Surrogate-model predictions

ML-predicted HSE06 gives Ca substituting for Hf adjacent to N in an interstitial position in monoclinic HfO2 a binding energy (positive if they attract) (Fermi level at the conduction band's bottom) of -0.92 eV.

ML-predicted HSE06 predicts that Mg substituting for Al adjacent to Na in an interstitial position in AlN has a binding energy (positive if they attract) (between neutral defects) of 5.7 eV.

ML-estimated HSE06 gives a vacant O site adjacent to Na in an interstitial position in baddeleyite (ZrO2) a binding energy (positive if they attract) (v_O(+2) + Na_i(+1) → v_O–Na_i(+3)) of -0.09 eV.

ML-predicted HSE06 gives F substituting for O adjacent to P substituting for O in HfZrO4 (space group Pc) (long-range-ordered alloy) a binding energy (positive if they attract) (F_O(-1) + P_O(-1) → F_O–P_O(-2)) of 0.37 eV.

surrogate HSE06 predicts that Co in an interstitial position adjacent to F in an interstitial position in GaN has a binding energy (positive if they attract) (between neutral defects) of 3.43 eV.

ML-HSE06 gives Cl substituting for C adjacent to N substituting for C in 4H-SiC a binding energy (positive if they attract) (Fermi level at the conduction band's bottom) of 0.82 eV.

surrogate HSE06 gives Na on Ga's site next to Si on Ga's site in InGaZnO4 (space group P2/m) (an ordered alloy) a binding energy (positive if they attract) (between neutral defects) of 3.04 eV.